Compound & Method & Interface energy per unit area [J m-2] \\
\hline
WGe$_2$ on a CdZnTe$_2$ (110) substrate & ML-DFT (r2SCAN) & 1.34 \\
ScAu on a β-Ga$_2$O$_3$ (001) substrate & ML-DFT (r2SCAN) & -3.58 \\
Ni$_5$Ga$_3$ on an InP (110) substrate & ML-DFT (r2SCAN) & 0.86 \\
ScSb on a GaN (10$\bar{1}$0) substrate & ML-DFT (r2SCAN) & 0.37 \\
V$_3$Si on a ZnTe (110) substrate & ML-DFT (r2SCAN) & 1.33 \\
Pd3B on BeTe(001) & ML-DFT (r2SCAN) & 0.67 \\
MgIn on a Ge (110) substrate & ML-DFT (r2SCAN) & 0.46 \\
V3Sn on GaSb(001) & ML-DFT (r2SCAN) & 0.87 \\
LaRu$_2$ on an AlGaN$_2$ (10$\bar{1}$0) substrate & ML-DFT (r2SCAN) & 0.49 \\
ScIr$_2$ on a 3C-SiC (110) substrate & ML-DFT (r2SCAN) & 1.54 \\
LaZn$_5$ on an InGaAs$_2$ (110) substrate & ML-DFT (r2SCAN) & 0.11 \\
TiN on a Si (111) substrate & ML-DFT (r2SCAN) & 1.79 \\
VSb$_2$ on a ZnO (10$\bar{1}$0) substrate & ML-DFT (r2SCAN) & 0.60 \\
Ta on InAlAs2(001) & ML-DFT (r2SCAN) & 0.35 \\
LaZn on InAlAs2(001) & ML-DFT (r2SCAN) & -1.70 \\
YNi$_3$ on a SiGe (001) substrate & ML-DFT (r2SCAN) & -0.44 \\